Surrogate-model predictions for real and hypothetical materials.

Formula; Symmetry; Method; VLT (10 nm film) [%]
YbSr4; I4/mmm; ML-DFT (r2SCAN); 57
monoclinic Li5N; C2/c, No. 15; ML-DFT (r2SCAN); 70
tetragonal AuMnSc4; P4/mmm, No. 123; ML-DFT (r2SCAN); 39
orthorhombic Pd2BaP; Pnma, No. 62; ML-DFT (r2SCAN); 36
tetragonal Ga11AlZrIn3; P4mm, No. 99; ML-DFT (r2SCAN); 10
tetragonal Rh2IrFe5Ta2Ca2; I-4m2, No. 119; ML-DFT (r2SCAN); 23
Ga2Ge7; Pmma; ML-DFT (r2SCAN); 21
rhombohedral Ag3Rh2Ti2; R-3m, No. 166; ML-DFT (r2SCAN); 22